Estimates, from a fitted model

For each compound: ML-estimated low-frequency dielectric constant; ML-estimated volume modulus [GPa]; ML-estimated coefficient of thermal conductivity [W/m·K]
CoMnIn2O6: 18.6, 190, 3.50
ReY3Ca9Si3O23: 12.9, 110, 2.35
Yb0.54Tl0.46PO4: 9.6, 100, 3.42
Al2Zn5Te8 (F-43m): 9.9, 43, 4.58
Fe2Te4S11: 14.0, 22, 1.81
Yb3NdCa4Se10: 14.7, 54, 1.22
Ni2MgF6: 4.88, 100, 6.6
Tl3AsTe3 (R3m): 30.8, 18, 0.374
Sr2TlCu0.3Mn0.7O5.24: 20.3, 120, 1.57
LaSc3CrBi3O12: 45.2, 120, 1.21
AlNbMgCO7: 7.9, 90, 2.69
TiEuSbO6: 22.4, 160, 5.2
PdCsCl3: 5.7, 15, 0.97
Ba3.95Ca0.05GaN3O: 23.4, 59, 1.07
Ti4Ba13C3N18: 18.8, 67, 1.82
LaSbCl2O6: 8.6, 47, 1.69
Bi0.64Y0.36VO4: 29.2, 100, 1.88
Sn2Tl2Ta4Mg2S17: 22.8, 34, 0.83
Sr0.94Ba0.06O1.968: 12.7, 80, 1.78
In0.73Ga0.27N: 12.0, 140, 31.8
Co4La2S9: 18.2, 79, 2.12
RhOF (Pmmn): 9.9, 140, 10.5
O21Sb3Sm3Tb2Ti3: 20.7, 160, 2.12
Ti2ZnSr2O7: 43.7, 140, 1.91